{"compound": "Ga1 Ir1 Se3", "space_group": "Pnma, no. 62", "method": "ML-HSE06 hybrid DFT", "estimated band gap [eV]": 2.00}
{"compound": "Ca7 La1 Pt2", "space_group": "C2/m, no. 12", "method": "ML-r2SCAN meta-GGA", "bulk modulus [GPa]": 24.1}
{"compound": "amorphous SiO2/HfO2 interface with 3.6×10¹⁴ cations per cm² (50% Mg, 50% Sc) added as an oxide layer", "method": "ML-r2SCAN meta-GGA", "remark": "a learned potential made the glass; this method failed a lab check; the HfO2 is largely crystalline", "threshold shift [V]": -0.256}
{"compound": "Sn1 Ti8", "space_group": "I4/mmm, no. 139", "system": "(301) slab", "method": "ML-r2SCAN meta-GGA", "work function [eV]": 4.30}